Estimates, from a fitted model

ML-estimated energy of formation [eV/atom]:
KSb₄N₇ is 0.25
In13Ag4 is -0.04
W₀.₂Co₀.₈ is -0.02
HfSi0.3868C0.5802 is -1.0
K₂Ni₃Ag₆Bi₂S₁₀ is -0.43
TmP is -1.7
MnFeO₃ is -1.9
LiY₃ is -0.03
La₂N₁.₇₆₇₆C₁.₁₇₈₄ is -1.2
LiNiCl3 is -1.4
Zn₂₂Se is -0.12
TbSCl is -2.5
Pa3̄ Ca(ClO₃)₂ is -0.8
Cs₂KI₃ is -1.8
Cd0.05Mg0.95O is -3.0
AsF₀.₂N₀.₈O is -0.66
CRh₂ is 0.02
NaEu3AgAs3O13 is -2.3
Al3In7 is 0.01
DySb₂ is -0.9
MnSn₂O₄ is -1.8
Ni₃SeO₆ is -1.2
AsO is -1.0
SnAu₃ is -0.10
I₂PHO₅ is -1.2
Cs2La2PdBr6Cl4 is -2.0
CsSb₅O₈ is -1.6
EuHO is -2.1
V₂N is -1.0
TeCuMoO₆ is -1.4
P6₃mc RbCaClO is -2.6
Ca₃CrSmO₃ is -2.4